Approximate values from a learned model for possibly hypothetical materials (not simulated directly).

Calculations on C<sub>14</sub>H<sub>13</sub>O<sub>5</sub>Se (space group No. 2) with ML-r²SCAN+SOC yield a linear spin-splitting coefficient for holes of 0.0000 eV Å.